These calculated values have been blurred a little, so none is exact

Crystal	Case	Method	Remark	Result
monoclinic HfO2	Ca-on-Hf substitution and a single N atom replacing O on neighbouring sites	approximate HSE06	-	(+3/+2) level measured from the valence band maximum 0.73 eV
beta-Ga2O3	Li_Ga-S_O complex	approximate HSE06	Li_Ga–S_O(+6) may not be converged; Li_Ga–S_O(+4) has rearranged away from the named sites	ε(+6/+4) referenced to the valence band edge 0.57 eV